Within ML-r2SCAN with HSE06 band edges, interstitial Ga in Sc3Ga5O12 (space group Ia-3d) (in the growth that favours it most) (remark: further charges may be stable) is found to have a formation energy with Fermi level in mid gap of 2.4 eV.